crystal & symmetry & system & theory & remark & result \\
\hline
Ti (titanium) & P6$_{3}$/mmc & isolated Au impurity & ML-DFT (r2SCAN) & - & ΔH$_{sol}$ (elemental solute reference) -0.86 eV \\
Br$_{2}$Ca$_{7}$H$_{12}$ & P$\bar{6}$ & - & ML-DFT (r2SCAN) & - & hole eff. mass 3.5 m₀ \\
BaCoO$_{3}$ (barium cobaltite) & P6$_{3}$/mmc & - & ML-r²SCAN+U & - & electron band mass 8.7 m₀ \\
AlGaN$_{2}$ & P3m1 & $\mathrm{N_{Al}}$ defect, at the chemical potential limit most favorable to the defect & ML-r²SCAN with HSE06 band edges & further charges may be stable & formation energy for E$_{F}$ in the middle of the band gap 8.57 eV \\
amorphous Ge91Si9 oxide & - & - & ML-r²SCAN+rVV10 & a learned potential made the glass & energy of formation from the elements -1.83 eV/atom \\
CuYON & Pna21 & - & ML-DFT (r2SCAN) & - & estimated band gap E$_{g}$ 0.39 eV \\
HfIrRh$_{8}$Te$_{31}$Zr$_{35}$ (01$\bar{1}$1) & P3m1 & - & ML-DFT (r2SCAN) & - & surface energy 0.96 J m-2 \\
Co$_{4}$KP$_{4}$Yb & R$\bar{3}$m & - & ML-DFT (r2SCAN) & - & rigidity modulus 54 GPa \\